Estimates from a network trained on simulations (not simulated directly).

Calculations on Hf$_{2}$LaNa$_{5}$S$_{8}$ (C2/m, monoclinic) with ML-hybrid DFT (HSE06) yield an estimated band gap of 3.01 eV.
With ML-r²SCAN+rVV10, we obtain for BiCa$_{4}$As$_{2}$ (I-42d, tetragonal) a plasma frequency of 1.97 eV.
Calculations on the (331) surface of Na8SnSb4 (Fd-3m) with ML-r²SCAN+rVV10 yield an ionization potential of 3.15 eV.
Calculations on Zr2Ge3 (C2221) with ML-DFT (r2SCAN) yield a mean linear thermal expansion at 300 K of 10.5 ppm/K.